# Output of a DFT surrogate for materials that may not exist

ML-r²SCAN+rVV10 predicts that the P6_3/mmc BN(0001)/I4_1/amd YPO4(100) interface (remark: this method failed a lab check) has a work of separation of 0.4 J/m². ML-r²SCAN+rVV10 gives the Im-3m Fe(110)/Pnna GeAsSe(001) interface (remark: this method failed a lab check) a work of separation of 1.8 J/m². ML-r²SCAN+rVV10 predicts that the R-3 MgTiO3(01-12)/Pbca HfO2(011) interface (remark: this method failed a lab check) has a work of separation of 2.1 J/m². ML-r²SCAN+rVV10 predicts that the P2_1/m Ta2Se3(10-1)/F-43m AlAs(110) interface (remark: this method failed a lab check) has a work of separation of 0.3 J/m².